Crystal & Symmetry & System & Method & Result \\
\hline
titanium germanide (Ti₂Ge₃) & Immm, no. 71 & (121) face & ML-r2SCAN & work function 4.39 eV \\
carbon (C) & P6₃/mmc, no. 194 & dilute Co impurity & ML-r²SCAN+rVV10 & heat of solution from its element 5.32 eV \\